crystal & space group & theory & m$_{h}$ [m_e] \\
\hline
YAlGeO$_{5}$ & C2/c & ML-r2SCAN meta-GGA & 2.55 \\
La$_{6}$CoCl$_{11}$ & P4$_{2}$/n & ML-r2SCAN+rVV10 & 7.5 \\
CsNaO & P4/nmm & ML-r2SCAN+rVV10 & 3.3 \\
Li$_{3}$Sc$_{3}$TiS$_{8}$ & R$\bar{3}$m & ML-r2SCAN meta-GGA & 0.64 \\